{"formula": "Nd2Al3Cu9Ge7Mo2", "sg": "Pmm2", "xc": "ML-r2SCAN", "remark": "4f levels left out", "predicted band gap [eV]": 0.00}